Estimates, from a fitted model

Columns: ML-estimated lattice parameter [ångströms]; ML-estimated bulk modulus [GPa]
Zr5Al1.82Si1.18 (P63/mcm), 8.10, 114
K2P4Pd3O14 (P4/n), 7.48, 30.8
In0.32Sn0.68Te (Fm-3m), 6.35, 37.0
TlZrCe (P-62m), 6.204, 67
Ca2NiAg2Se2O2 (I4/mmm), 3.951, 66
Au2NdAs2 (I4/mmm), 4.304, 93
B4Ru0.75Co4.25 (P63/mmc), 5.059, 277
Hf0.8Zr0.32Sb0.9Ir0.98 (F-43m), 6.35, 165